## interface of Al<sub>0.875</sub>Ga<sub>0.125</sub>As<sub>0.625</sub>P<sub>0.375</sub> with Ga<sub>0.5625</sub>Al<sub>0.4375</sub>As on GaAs(110)
ML-HSE06 + spin-orbit coupling results
remark: this method failed a lab check
ΔE<sub>c</sub> (second layer relative to the first layer): 0.31 eV

## melt-quenched amorphous HfO<sub>2</sub>-In<sub>2</sub>O<sub>3</sub> (molar ratio 83:17)
ML-r2SCAN+rVV10 results
remark: a learned potential made the glass
density: 8.77 g/cm^3